Values estimated by a neural network for real and hypothetical materials (not simulated directly):

InMg2AcTe2Se3 (Pmc21, no. 26)
functional: ML-r2SCAN + SOC
r2SCAN gap with SOC: 1.49 eV

K4As2Se5 (Cm)
functional: ML-r2SCAN + SOC
r2SCAN gap with SOC: 1.90 eV

Al2Ge2Bi6TeO18 (P-1, no. 2)
functional: ML-r2SCAN + SOC
r2SCAN gap with SOC: 2.71 eV

BaRbCl3 (R3c, no. 161)
functional: ML-r2SCAN + SOC
r2SCAN gap with SOC: 5.82 eV